Values estimated by a neural network for known or invented materials (not simulated directly):

Within an ML model of a dielectric-dependent hybrid with spin–orbit coupling, the Bi0.5La0.5InO3–KSb0.5Ta0.5O3 heterointerface on AgTaO3(001) (remark: this method failed a lab check) is found to have a hole barrier from La0.5Bi0.5InO3 into KTa0.5Sb0.5O3 of 1.33 eV.